Estimated by a model fitted to DFT

* Fm-3m SrO(100) on Fm-3m LiI(100): estimated r2SCAN+rVV10 work of interfacial separation 0.5 J/m^2
* tetragonal NbAs(001)/tetragonal BaHBr(001) interface: estimated r2SCAN+rVV10 (remark: this method failed a lab check: work of separation) work of interfacial separation 1 J/m^2
* cubic Mo3Si(100)/cubic LiTl(100) interface: estimated r2SCAN+rVV10 work of interfacial separation 2.4 J/m^2
* orthorhombic TiSi(001)/cubic Rh(111) interface: estimated r2SCAN+rVV10 work of interfacial separation 4.4 J/m^2